Estimates from a network trained on simulations.

1. amorphous SiO2/HfO2 gate stack with 75% Nd–25% Ga oxide dipole layer: ML-DFT (r2SCAN) (remark: a learned potential made the glass; this method failed a lab check; the HfO2 is largely crystalline) ΔVT -0.46 V
2. Sc2SnO5 (C2/m, monoclinic): ML-DFT (r2SCAN) estimated E_gap 3.8 eV
3. C10H14FNO3 (P21): ML-r²SCAN+rVV10 average electron effective mass 7 m0
4. BeIn2Si8PdPt6 (P2_1/m, monoclinic): ML-DFT (r2SCAN) orientation-averaged linear expansion coefficient α(300 K) 8 ppm/°C
5. SrYb9Zn3Au2 (R-3): ML-DFT (PBEsol) bulk modulus K 38 GPa
6. amorphous Si8K15Sn74Te3: ML-r²SCAN with HSE06's shift (remark: a learned potential made the glass; this method failed a lab check) estimated Tauc band gap 0.5 eV
7. amorphous Hf56P44 oxide: ML-DFT (r2SCAN) (remark: a learned potential made the glass) static dielectric constant 10
8. a-Hf-Ba-Zn-O (cation ratio Hf:Ba:Zn = 53:39:8): ML-r²SCAN+rVV10 (remark: a learned potential made the glass) formation energy -3.4 eV/atom
9. (110) BaSrTiO4 surface (Pnma, orthorhombic): ML-DFT (r2SCAN) ionization potential (IP) 5.5 eV
10. NaAgGa2O4 (P-3m1, trigonal), temperature: 300: ML-DFT (r2SCAN) κL (avg., isotopically pure, 300 K, r2SCAN-BTE) 15 W m⁻¹ K⁻¹
11. YPt2Sn (P63/mmc): ML-r²SCAN, from the Fermi surface directionally averaged Drude plasma energy 4.9 eV
12. ScPd on CdTe(110): ML-DFT (r2SCAN) interfacial energy per unit area (γ_int) 0.0 J m-2